ML estimates for real and hypothetical materials (not first-principles results).

Compound & Space group & Case & Functional & Result \\
\hline
Zn2CdBeP4 & P-1, no. 2 & - & ML-HSE06, on the structure from r2SCAN & optical dielectric constant ε_∞ calculated with HSE06 11 \\
glassy Al19.6Mg15.4Si4.6Ti2.1O58.2 & - & - & an ML model of a learned potential & dens. 2.8 g/cc \\
ZnHPO3 & R-3, no. 148 & - & ML-r2SCAN & modulus of rigidity (G) 20 GPa \\
BiUO4 & P-1 & (010) surface & ML-r2SCAN+rVV10 & ionization energy 4.5 eV \\